Predictions of a model fitted to DFT for real and hypothetical materials (not calculations)

Na2AlBO4 [No. 14] was studied in ML-r2SCAN, where its predicted band gap equals 4.94 eV.